Estimates, from a fitted model

# ML-estimated enthalpy of formation [eV/at.]; ML-estimated thermal conductivity λ [W/(m K)]; ML-estimated average volume per atom [Å³]
Hg2P6: -0.02, 2.9, 21
Zn2B4S13: -0.49, 3.0, 20
Ge5Pb3: 0.12, 4.5, 28
Cl8LaNiRb3: -2.13, 0.69, 29
Rb6Lu21Se34Br: -1.97, 1.5, 29
Y5Cr2 (C2/c): 0.02, 1.9, 27
Ga24Sn9Rh: -0.09, 21, 21
Li2S5: -0.64, 2.4, 19.7
K4GdBe2F11: -3.57, 1.6, 15.2
Li8ZnAsN5: -0.59, 3.9, 9.6
Sr2VPO3: -2.62, 2.2, 15.4
SbCS3: -0.05, 1.5, 22
NbBa: 0.19, 11, 36
Cs4CdBr6: -1.86, 0.39, 40
LuMn5: -0.12, 5.8, 15.0
Hf3Ti3Ca2Fe2O16: -3.19, 2.0, 11.4